Machine-learning estimates, not calculations

{"formula": "Pnma CoB(001) on Pnma GdGaO3(110)", "xc": "ML-r2SCAN+rVV10", "remark": "this method failed a lab check: work of separation", "work per unit area to separate the interface into two free surfaces [J/m²]": 2.02}